Machine-learning estimates, not calculations

According to estimated r²SCAN+rVV10, FePd(001) grown on SmRh(110) has a work of separation of 3.29 J/m².

According to estimated r²SCAN+rVV10, In(110) grown on AgGaS2(110) (remark: this method failed a lab check: work of separation) has a work of separation of 0.68 J/m².

According to estimated r²SCAN+rVV10, Im-3m Na(110) on P42/mnm V8N(100) has a work of separation of 1.34 J/m².

At the estimated r²SCAN+rVV10 level, Ta(110) in contact with anti-CdI2-structured Ta2C(01−11) (remark: this method has passed no lab check, and failed one on pairs that react) shows a work of separation of 4.5 J/m².

According to estimated r²SCAN+rVV10, K(100) grown on ThRh3(100) has a work of separation of 1.5 J/m².

At the estimated r²SCAN+rVV10 level, Ti2O(0001) grown on Si(110) (remark: this method failed a lab check: work of separation) shows a work of separation of 3.98 J/m².

At the estimated r²SCAN+rVV10 level, Ag3Sn(001) grown on WC(11-20) shows a work of separation of 2.39 J/m².

According to estimated r²SCAN+rVV10, PrHg(110) grown on cubic LaAlO3(110) (remark: this method failed a lab check: work of separation) has a work of separation of 1.75 J/m².